{"compound": "perovskite YScO3(100) with a face-centered cubic Ag(100) overlayer", "method": "ML-r2SCAN+rVV10 with HSE06 band edges", "remark": "this method failed a lab check", "n-type Schottky barrier [eV]": 2.91}
{"compound": "Si6O9N2", "space_group": "R-3c", "method": "ML-r2SCAN+rVV10", "bulk modulus K [GPa]": 71}
{"compound": "Sr3Sm6Ga12Cu2O33", "space_group": "C2", "method": "ML-r²SCAN", "mh [m₀]": 7.7}
{"compound": "BaBi2CdS5", "space_group": "I4/mcm", "system": "Bi(Cd) defect, in the growth that favours it most", "method": "ML-r2SCAN with HSE06 band edges", "remark": "further charges may be stable", "defect formation energy with EF halfway between the VBM and CBM [eV]": 0.09}
{"compound": "BaSn0.5Hf0.5O3–CaHfO3 heterointerface on a (001) Sr0.5Pb0.5HfO3 substrate", "method": "an ML model of a dielectric-dependent hybrid + SOC", "remark": "this method failed a lab check", "valence band offset (first layer relative to the second layer) [eV]": -0.14}
{"compound": "In", "space_group": "I4/mmm", "system": "dilute S dopant", "method": "ML-r²SCAN", "ΔH_sol (elemental solute reference) [eV]": 0.11}
{"compound": "a-Al17.9Ta15Ti3.7O46.9N16.5", "method": "ML-HSE", "remark": "a learned potential made the glass", "estimated electronic band gap taking tail states into account [eV]": 3.46}
{"compound": "Mg3BeCu2O6", "space_group": "I4/m", "method": "ML-r²SCAN", "static dielectric constant ε0": 13.0}
{"compound": "K10SrYbBe2As6", "space_group": "P-1", "method": "ML-r2SCAN+rVV10", "E_form [eV/atom]": -0.68}
{"compound": "ZnSiP2", "space_group": "I-42d", "system": "Li(Zn) defect", "method": "ML-HSE", "remark": "further charges may be stable", "charge-state transition level (0/1-) referenced to the VBM [eV]": 0.03}
{"compound": "C10H17PO", "space_group": "P-1", "method": "ML-HSE", "estimated band gap [eV]": 5.28}
{"compound": "Hf4SiMo2Pb3O19", "space_group": "C2/c", "method": "ML-r²SCAN", "mh [m₀]": 2.92}